| formula | functional | remark | work of separation [J/m²] |
|---|---|---|---|
| film of Li2Te (111) (Fm-3m) on MoS2 (0001) (R3m) | ML-r²SCAN+rVV10 | this method failed a lab check | 0.29 |
| film of Mg3Sb2 (0001) (P-3m1) on HgCdTe2 (001) (P-4m2) [zincblende (100)] | ML-r²SCAN+rVV10 | this method failed a lab check | 0.67 |
| film of VB2 (10-11) (P6/mmm) on KAs (001) (P212121) | ML-r²SCAN+rVV10 | this method failed a lab check | 0.67 |
| film of NbAu2 (10-10) (P6/mmm) on ZrSe2 (0001) (P-3m1) | ML-r²SCAN+rVV10 | this method failed a lab check | 1.83 |
| Pnma YF3(111) on F-43m HoAuSn(110) | ML-r²SCAN+rVV10 | this method failed a lab check | 1.22 |
| film of Lu2Ti2O7 (110) (Fd-3m) on GaSb (110) (F-43m) | ML-r²SCAN+rVV10 | this method failed a lab check | 0.39 |
| film of ZnSe (110) (F-43m) on TiC (100) (Fm-3m) | ML-r²SCAN+rVV10 | this method failed a lab check | 0.66 |
| P4/mmm TiAl(101) on Cmc21 SrBi2Ta2O9(110) | ML-r²SCAN+rVV10 | this method failed a lab check | 2.74 |
| film of Sn (110) (I41/amd) on Ru (0001) (P63/mmc) | ML-r²SCAN+rVV10 | this method failed a lab check | 3.10 |
| I41/amd Mo2N(001) on F-43m CdSe(110) | ML-r²SCAN+rVV10 | this method failed a lab check | 1.47 |
| film of MoO2 (10-1) (P21/c) on CuInSe2 (110) (I-42d) | ML-r²SCAN+rVV10 | this method failed a lab check | 0.62 |
| R-3m Ti5Al2C3(0001) on Fm-3m Rh(100), fit 3 | ML-r²SCAN+rVV10 | this method failed a lab check | 6.29 |